Machine-learning estimates, not calculations

{"compound": "Pm-3m TmAu(110) on R-3m KDyS2(0001)", "method": "ML-r²SCAN+rVV10", "remark": "this method failed a lab check: work of separation", "work of separation [J/m²]": 0.34}
{"compound": "film of β′-TaRu (101) on orthorhombic PbCl2 (100)", "method": "ML-r²SCAN+rVV10", "remark": "this method failed a lab check: work of separation", "work of separation [J/m²]": 1.41}
{"compound": "Cd (0001) bonded to LaScO3 (001)", "method": "ML-r²SCAN+rVV10", "remark": "this method failed a lab check: a work of adhesion's change between two substrates", "work of separation [J/m²]": 0.61}
{"compound": "Sr (001) bonded to YVO4 (100)", "method": "ML-r²SCAN+rVV10", "remark": "this method failed a lab check: a work of adhesion's change between two substrates", "work of separation [J/m²]": 1.1}
{"compound": "P4/mmm MnPd(101) on Immm LiC(112)", "method": "ML-r²SCAN+rVV10", "remark": "this method failed a lab check: work of separation", "work of separation [J/m²]": 1.29}
{"compound": "film of rhombohedral Zr3O (10-11) on hexagonal Nb3Te4 (10-10)", "method": "ML-r²SCAN+rVV10", "work of separation [J/m²]": 1.83}
{"compound": "Pnma Ni2Ge(100) on I41md NbAs(103)", "method": "ML-r²SCAN+rVV10", "work of separation [J/m²]": 2.26}
{"compound": "film of tetragonal Ta2Ni (211) on bcc K (111)", "method": "ML-r²SCAN+rVV10", "work of separation [J/m²]": 1.13}
{"compound": "film of monoclinic V2Se9 (110) on triclinic Nb2Se9 (010)", "method": "ML-r²SCAN+rVV10", "work of separation [J/m²]": 0.86}
{"compound": "Pnma IrGe(001) on P3221 SiO2(10-10)", "method": "ML-r²SCAN+rVV10", "remark": "this method failed a lab check: work of separation", "work of separation [J/m²]": 1.9}
{"compound": "Pm-3m TbZn(110) on Cmc21 Si2N2O(100)", "method": "ML-r²SCAN+rVV10", "remark": "this method failed a lab check: work of separation", "work of separation [J/m²]": 3.05}
{"compound": "C2/c CaGa4O7(100) on I-42d CaGeN2(101)", "method": "ML-r²SCAN+rVV10", "work of separation [J/m²]": 2.7}